# Approximate values from a learned model for materials that may not exist (not calculations)

an ML model of a dielectric-dependent hybrid with spin–orbit coupling predicts that β-Al1.25Ga0.75O3/β-Al0.5Ga1.5O3 on β-Al0.25Ga1.75O3(010) (remark: this method failed a lab check) has a hole barrier from the first layer into the second of -0.14 eV.